Surrogate-model predictions

rutile (titanium dioxide), Zr_Ti–Fᵢ by estimated HSE06 (remark: shallow levels aren't counted) -> (1+/0) defect level above the top of the valence band 0.44 eV
hexagonal germanium dioxide, Al_Ge–Na_Ge by ML-estimated HSE06 (remark: shallow levels aren't counted) -> (0/1−) defect level above the top of the valence band 1.98 eV
ordered Hf₀.₅Zr₀.₅O₂ in Pc, Ge_Hf–W_Hf, an ordered alloy by ML-predicted HSE06 (remark: shallow levels aren't counted) -> (3+/2+) defect level above the top of the valence band 0.32 eV
hafnium oxide in Pca2₁, Te_O–Cuᵢ by surrogate HSE06 (remark: shallow levels aren't counted) -> (7+/6+) defect level above the top of the valence band 0.45 eV
beta-silicon nitride, Sn_Si–Zn_Si by ML-predicted HSE06 (remark: shallow levels aren't counted) -> (0/1−) defect level above the top of the valence band 0.78 eV
cubic diamond (carbon), substitutional Al adjacent to substitutional vanadium by estimated HSE06 (remark: shallow levels aren't counted) -> (1+/0) defect level above the top of the valence band 1.21 eV
bixbyite indium oxide, Ca_In–Sc_In by ML-estimated HSE06 (remark: shallow levels aren't counted) -> (1+/0) defect level above the top of the valence band 0.48 eV
2H-tungsten disulfide in P6₃/mmc, B_W–Sr_W by ML-HSE06 (remark: shallow levels aren't counted) -> (0/1−) defect level above the top of the valence band 0.35 eV
monoclinic zirconia in P2₁/c, S_O–Naᵢ by ML-HSE06 (remark: shallow levels aren't counted) -> (1+/0) defect level above the top of the valence band 4.97 eV
4H-silicon carbide, N_C–Te_C by surrogate HSE06 (remark: shallow levels aren't counted) -> (1+/0) defect level above the top of the valence band 3.01 eV
ZnTe in F-43m, N on Te's site next to interstitial Cr by ML-estimated HSE06 (remark: shallow levels aren't counted) -> (1+/0) defect level above the top of the valence band 0.61 eV
zircon (ZrSiO₄), Sn_Zr–Ti_Zr by ML-predicted HSE06 (remark: shallow levels aren't counted) -> (1+/0) defect level above the top of the valence band 0.22 eV